The ML-estimated enthalpy of formation ΔH_f of CuEu$_{3}$ has a value of -0.17 eV/atom.